Si6AuGa5 in Cmmm by ML-r²SCAN => ρλ along the worst axis 51 ×10⁻¹⁶ Ω m²
Ti5Ta2In2 in C2/m, #12 by ML-r²SCAN => ρλ along the worst axis 41.0 ×10⁻¹⁶ Ω m²
Cr2PdZn3 in P63/mmc by ML-r²SCAN => ρλ along the worst axis 27.9 ×10⁻¹⁶ Ω m²
MgVI6 in C2/m by ML-r²SCAN+U+rVV10 => ρλ along the worst axis 163 ×10⁻¹⁶ Ω m²